Surrogate-model predictions

With ML-r2SCAN+rVV10, we obtain for L12 ThRh3(110) on rhombohedral RhF3(10-14) (remark: this method failed a lab check: work of separation) a work of separation (WoS) of 3.55 J/m².